Predictions of a model fitted to DFT for possibly hypothetical materials (not first-principles results)

ML-DFT (r2SCAN) run on V5PtCo4 (space group P4/mmm) finished: energy of formation = -0.18 eV/atom